Approximate values from a learned model for known or invented materials

At the ML-r²SCAN+rVV10 level, amorphous Hf85Al10Mg5 oxynitride with 48% N (remark: a learned potential made the glass) shows a mean cationic coordination number ⟨CN⟩ of 5.68. At the ML-r²SCAN+rVV10 level, amorphous S66Sn22B12 oxide (remark: a learned potential made the glass) shows a mean cationic coordination number ⟨CN⟩ of 4.35.